compound & symmetry & case & functional & remark & result \\
\hline
Nb2FeSi2 & P4/mbm & (201) surface & ML-r2SCAN & - & ΔE$_{ads}$(H$_2$O) at the r²SCAN level -0.89 eV \\
Ce$_{12}$CuHg$_3$O$_4$ & P-3m1, trigonal & - & ML-r2SCAN+rVV10 & - & modulus of rigidity (G) 32.0 GPa \\
C12H8N4O & Fdd2 & (010) surface, from the bulk band edges & ML-r2SCAN & - & VBM depth below vacuum 5.91 eV \\
amorphous Zn47Ti27Si26 oxide & - & - & ML-r2SCAN+rVV10 & a learned potential made the glass & mass density 4.10 g/cm^3 \\
orthorhombic VBaSeF$_4$ & Fdd2 & - & ML-r2SCAN+U & without LO-TO splitting & maximum zone-center phonon frequency (no LO-TO splitting) 589 cm-1 \\
(ZrO$_2$)$_{0.506}$(Ta$_2$O$_5$)$_{0.235}$(HfO$_2$)$_{0.259}$ glass & - & - & ML-r2SCAN+rVV10 & a learned potential made the glass & modulus of elasticity 122 GPa \\
tetragonal SnNi$_4$Ca$_2$Sb$_3$ & P-4m2 & - & ML-r2SCAN+rVV10 & - & E$_f$ -0.54 eV per atom \\
tetragonal Ga$_2$Tl$_2$Na$_2$K$_5$Cl$_{19}$ & P-4 & - & ML-r2SCAN+rVV10 & - & E$_f$ -1.70 eV per atom \\
tetragonal InLaN$_2$ & P-42$_1$m & - & ML-r2SCAN+rVV10 & - & CBM effective mass 0.250 m0 \\
SmBi2Se4Br & P4/mmm & - & ML-r2SCAN & - & static dielectric constant ε$_0$ 44.3 \\
P2$_1$/m Bi$_2$In$_4$S$_9$ (001) covered by Fd-3m MgAl$_2$O$_4$ (100) & - & - & ML-r2SCAN+rVV10 & this method failed a lab check & ideal work of separation (W$_{sep}$) 1.40 J/m² \\
InGaO & Pbca & neutral O vacancy, O-rich & ML-r2SCAN & - & formation energy 4.09 eV \\